Surrogate-model predictions

formula & symmetry & system & functional & pairing energy for neutral defects (positive = bound) [eV] \\
\hline
HfO2 & Pca21 & Lu on Hf's site next to Ta on Hf's site & ML-hybrid DFT (HSE06) & 4.35 \\
3C-SiC & F-43m & Cl on C's site next to N on C's site & surrogate hybrid DFT (HSE06) & 0.19 \\